{"compound": "AgMg(110) in contact with MgO(001) (rock salt type)", "method": "ML-r2SCAN+rVV10", "remark": "this method failed a lab check", "work of separation [J/m^2]": 0.58}
{"compound": "MgSnBiF6 (magnesium tin bismuth fluoride)", "space_group": "P-31c, No. 163", "method": "ML-r2SCAN+U and HSE06", "optical dielectric constant": 2.97}